Learned estimates of DFT results (not first-principles results)

Formula; Symmetry; System; Functional; Remark; Result
hexagonal La(0001)/tetragonal Ga2Te5(101) junction; -; -; ML-r2SCAN+rVV10; this method failed a lab check; work of separation per unit area 2.42 J m-2
CuGa2/c-BN(110) contact; -; -; ML-r2SCAN with HSE06 band edges; this method failed a lab check; n-type barrier height 2.40 eV
rhombohedral AgScO2(11-20)/rhombohedral Bi2Te2S(0001) junction; -; -; ML-r2SCAN+rVV10 with HSE06 band edges; -; valence band lineup (AgScO2 measured from Bi2Te2S) -0.18 eV
cubic Pd3Sn(100) contact to monoclinic MgV2O6(001); -; -; ML-r2SCAN+rVV10 with HSE06 band edges; this method failed a lab check; n-type barrier height 0.84 eV
1L ZrSe3 on an Al(111) electrode; -; -; ML-r2SCAN+rVV10 with HSE06 band edges; this method failed a lab check; n-type barrier height 0.32 eV
Ca2Mg2GeSn; #99; Vac(Sn) center; ML-HSE06; further charges may be stable; donor level (0/+1) above Ev 0.31 eV
Lu3Al5O12; P42/mcm; -; ML-r2SCAN; without LO-TO splitting; maximum zone-center phonon frequency (no LO-TO splitting) 889 cm^-1
Pd3Sn/4H-SiC(000-1) contact; -; -; ML-r2SCAN; -; specific interface energy γi 0.99 J m-2
1L MoTe2 on a Pd(110) electrode; -; -; ML-r2SCAN+rVV10; -; work of adhesion W_adh for rigid separation 1.70 J m-2
Ni(111) bonded to MoB(110); -; -; ML-r2SCAN+rVV10; this method failed a lab check; interface separation energy 4.26 J m-2
ScAs/BP(001) contact; -; -; ML-r2SCAN; -; specific interface energy γi 1.36 J m-2
C11H21N2O5P; P21; -; ML-r2SCAN+rVV10; -; modulus of rigidity (G) 6.6 GPa
amorphous SiO2/HfO2 with an oxide layer of 75% Ag and 25% Y; -; -; ML-r2SCAN; "a learned potential made the glass; this method failed a lab check; the HfO2 is largely crystalline"; ΔVth -0.892 V
TiCr2/InAlAs2(110) contact; -; -; ML-r2SCAN with HSE06 band edges; this method failed a lab check; n-type barrier height 0.41 eV
TiTeS; #11; -; ML-r2SCAN+rVV10; -; modulus of rigidity (G) 19.7 GPa
VCoLa2; #139; neutral Va(Co) center, Co-rich chemical potentials; ML-r2SCAN; -; E_form 0.68 eV
C19H15N3; #2; (010) face; ML-r2SCAN; -; surface formation energy 0.03 J m-2
Sr3Ti4WO14; #38; neutral Vac(O) center, O-rich chemical potentials; ML-r2SCAN; -; E_form 4.53 eV
H3BO3; #2; (10-2) face; ML-r2SCAN; -; E_vac − E_VBM 7.50 eV
ScVWO7; #198; temperature: 300 K; ML-r2SCAN+rVV10; -; lattice thermal conductivity without isotope scattering 1.06 W/m-K
a-MgLaOx (Mg:La = 83:17); -; -; ML-r2SCAN with HSE06's shift; "a learned potential made the glass; this method failed a lab check"; predicted optical band gap Eg from the Tauc plot 4.81 eV
crystalline Ta3Pt gate on ZrO2; -; -; ML-r2SCAN; "a learned potential made the glass; this method failed a lab check"; effective work function (EWF) 3.79 eV
a-B–C–N (38 at.% B, 10 at.% C and 52 at.% N, mass density 2.391 g cm⁻³); -; -; ML-r2SCAN+rVV10; a learned potential made the glass; E-modulus 213 GPa
Y12Si3GeIr12; #123; -; ML-r2SCAN; -; predicted band-gap energy 0.00 eV